Task: estimate the ML-r2SCAN result for V2Tc2CoSi (P-3m1).
Answer: rigidity modulus 124 GPa

Q: What does ML-r2SCAN+D4 give for Mo<sub>4</sub>P<sub>3</sub>Se<sub>2</sub> (R3m, rhombohedral)?
A: The rigidity modulus is 60 GPa.

Q: What does ML-r2SCAN give for Ba5(BO3)3(CN) (C2221)?
A: The rigidity modulus is 24.2 GPa.

Task: estimate the ML-r2SCAN result for Al<sub>4</sub>Cu<sub>2</sub>Zr<sub>3</sub> (C2/m, monoclinic).
Answer: rigidity modulus 84 GPa